Estimates for ideal, clean interfaces

## Rh2P (111) on a Tc (10-10) substrate
ML-r²SCAN+rVV10 results
work of separation: 3.5 J/m²

## GaAs (110) on a SrHfO3 (010) substrate
ML-r²SCAN+rVV10 results
work of separation: 0.85 J/m²